Values estimated by a neural network for real and hypothetical materials.

With ML-r2SCAN, we obtain for trigonal Fe2PtZr6 in P-3m1 a plasma frequency ω_p of 2.92 eV.